Machine-learning estimates, not calculations

ML-predicted HSE06 predicts that Cl at an O site paired with an extra, interstitial N atom in cubic In2O3 has a binding energy, neutral complex from neutral partners of 0.83 eV.
estimated HSE06 gives the first-neighbour pair formed by Ti on the Ga sublattice and an interstitial Li atom in monoclinic Ga2O3 a binding energy (positive if they attract) (between neutral defects) of 0.03 eV.